Estimated by a model fitted to DFT

{"compound": "I4/mcm Ni2B (211)/P6322 Ni3N (11-21) junction", "method": "ML-estimated r²SCAN+rVV10", "work of separation (WoS) [J m⁻²]": 3.91}